Properties predicted by machine learning for materials that may not exist (not calculations).

Task: estimate the ML-HSE06+SOC result for an AlxGa1−xN (x = 0.125)/MgxZn1−xO (x = 0.25) heterostructure (substrate: GaN(0001)) (remark: this method failed a lab check).
Answer: conduction band step from the first layer to the second layer -0.19 eV